The numbers that follow are not calculations or measurements: all are machine-learned estimates of what the specified method would give. Some random noise has been added.

ML-r2SCAN puts the relaxed work of separation (cost per unit area of detaching the film, with the impurity on the more favourable face) for the Co(0001)/X2 oxyorthosilicate-type Y2SiO5(-111) interface with O at 2.6 atoms per nm² (remark: not checked against measurements) at about 1.1 J/m2.
Modelling TiO2(100) (rutile structure) coated with V(110), with 3.7e14 O atoms per square centimetre at the boundary (remark: not checked against measurements) with ML-r2SCAN, one finds that the work of adhesion (energy per area to part the interface into relaxed surfaces, leaving the impurity where the energy is lower) is 2.35 J/m².
Checked the ML-r2SCAN+rVV10 work of separation (relaxed separated slabs minus the joined interface, per unit area, with the impurity on its preferred side) for the Sb(0001)/tugarinovite-type MoO2(010) interface after the addition of 2.14 ML of S (remark: this method has passed no lab check, and failed one on pairs that react) and got 0.25 J/m2.
We consider the Al_Ge substitutional defect in the first coordination shell of the Li-on-Ge substitution in germanium, for which the ML-HSE06 defect-pair binding energy (all species neutral, positive for attraction) is 0.8 eV.
Method: ML-HSE06; property: neutral-pair binding energy (positive when the pair is more stable than its separate neutral parts); structure: an interstitial Ti atom and the Pt_i defect on neighbouring sites in 3C-SiC; value: 2.6 eV.
With the ML-HSE06 functional, the pair binding energy (energy of the isolated neutral defects minus that of the neutral pair) for a defect pair in zinc-blende ZnSe with the Sc interstitial next to the Na interstitial works out to 0.5 eV.
This section concerns the N_Si substitutional defect at the interface of Si(110) with an overlayer of YZn (remark: an idealized interface), whose dopant segregation energy in ML-r2SCAN is about -3.9 eV.
Question: For the first-neighbour pair formed by interstitial Ti and the Be_Ti substitutional defect in tetragonal SrTiO3, what is the association energy (energy released on pairing, with all species neutral) in ML-HSE06? Answer: about 7.27 eV.
Property: pair binding energy (neutral charge states, negative if unbound); system: a defect pair in SiGe, ordered as zinc blende (the real alloy is random) with the Ba_Si substitutional defect next to S occupying one Ge site; ML-HSE06 value: 3.21 eV.
The ML-r2SCAN functional places the relaxed interfacial work of separation for a layer of TiN(001) on a substrate of Zr-ended aluminium diboride-type ZrB2(0001) with S at an areal density of 3.8 nm^-2 sandwiched between them (remark: not checked against measurements) at 0.38 J/m2.
We report the ML-r2SCAN interfacial work of separation for a layer of Ni(001) on a substrate of HfO2(101) (tetragonal zirconia structure) with 2.2e14 atoms/cm² of B sandwiched between them (remark: not checked against measurements) as 1.1 J/m².
